Na8SnO6 (space group P63cm) by ML-HSE06 → estimated minimum direct band gap 3.11 eV
N22H24Ba2O16 (space group C2/m) by ML-r²SCAN+rVV10 → estimated minimum direct band gap 0.92 eV
CsMg6In5Te14 (space group P1) by ML-HSE06 → estimated minimum direct band gap 2.17 eV
KBaScGeO6 (space group R-3m) by ML-HSE06 → estimated minimum direct band gap 2.73 eV
Rb5Ag3S4 (space group Pccm) by ML-r²SCAN → estimated minimum direct band gap 2.45 eV
Lu2HfTa2GeO12 (space group Pm) by ML-HSE06 → estimated minimum direct band gap 5.33 eV
C8H7CdFO6 (space group P-1) by ML-r²SCAN+rVV10 → estimated minimum direct band gap 3.75 eV
Cs9Ta10Ag6S55 (space group P1) by ML-HSE06 → estimated minimum direct band gap 1.52 eV
RbBiTe2O8 (space group P-3m1) by ML-HSE06 → estimated minimum direct band gap 3.61 eV
KNaGa2BiSb7 (space group Pmn21) by ML-HSE06+D3 → estimated minimum direct band gap 0.85 eV
UTe2I2 (space group C2/m) by ML-HSE06 → estimated minimum direct band gap 1.48 eV
ordered RbMg0.5Hg0.5Cl3 (space group R-3m) by ML-HSE06 → estimated minimum direct band gap 3.53 eV
ErScBeTe4 (space group Pnma) by ML-HSE06 (remark: 4f levels left out) → estimated minimum direct band gap 1.26 eV
ordered Na0.5K0.5BeI1.5Br1.5 (space group P1) by ML-r²SCAN+rVV10 → estimated minimum direct band gap 4.78 eV
CaPuBr6 (space group C2/m) by ML-r²SCAN+rVV10 → estimated minimum direct band gap 0.93 eV
YRuO3 (space group Pm-3m) by ML-r²SCANh → estimated minimum direct band gap 1.05 eV
SrGe2Fe4O11 (space group Cc) by ML-HSE06 → estimated minimum direct band gap 3.30 eV
NiN3O6 (space group P1) by ML-r²SCAN+U+rVV10 → estimated minimum direct band gap 1.80 eV
Zn2MgGeTe4 (space group I-42m) by ML-HSEsol → estimated minimum direct band gap 1.55 eV
Fr2TlScF6 (space group Fm-3m) by ML-HSE06 → estimated minimum direct band gap 6.49 eV
P13H11N3O (space group P-1) by ML-HSE06 → estimated minimum direct band gap 2.33 eV
Ag2MgSnSe2S2 (space group P-1) by ML-HSE06 → estimated minimum direct band gap 1.52 eV
Li6Mn2RuO9 (space group R3m) by ML-r²SCAN+U → estimated minimum direct band gap 0.69 eV
Zn2NiSeO6 (space group R3) by ML-r²SCAN+U → estimated minimum direct band gap 2.02 eV